Estimated by a model fitted to DFT

monoclinic HfO2, Li_Hf-Na_i complex by surrogate HSE06 (remark: shallow levels aren't counted) -> position of the 0/-2 level above the VBM 1.46 eV
hexagonal BN, F-on-N substitution directly beside substitutional Ge on the B site by estimated HSE06 (remark: shallow levels aren't counted) -> location of ε(+3/+1) above the valence band edge 0.11 eV
InGaZnO4 (P2/m), vacancy of In next to interstitial O, an ordered alloy by surrogate HSE06 (remark: shallow levels aren't counted) -> -1/-2 level relative to the VBM 1.76 eV
rutile SnO2, substitutional As on the O site and the Al-on-Sn substitution on neighbouring sites by ML-estimated HSE06 (remark: shallow levels aren't counted) -> transition level for +4/+2 relative to the VBM 1.42 eV
zinc-blende SiGe, one W atom in place of a host Si atom as a nearest neighbour of substitutional N on the Ge site, an ordered alloy by ML-predicted HSE06 (remark: shallow levels aren't counted) -> thermodynamic charge transition level (+1/0) from the valence band 0.77 eV
wurtzite BeO, Ba on the Be sublattice and the Si_O substitutional defect side by side by ML-predicted HSE06 (remark: shallow levels aren't counted) -> transition level above valence band (0/-1) 5.48 eV
α-Al2O3, Fe atom occupying an Al site next to substitutional Zn on the Al sublattice by ML-predicted HSE06 (remark: shallow levels aren't counted) -> transition level above valence band (+1/0) 0.95 eV
alpha-GaN, nearest-neighbor pair of an extra, interstitial nickel atom and an extra, interstitial hydrogen atom by ML-predicted HSE06 (remark: shallow levels aren't counted) -> ε(+1/-1) referenced to the valence band edge 2.82 eV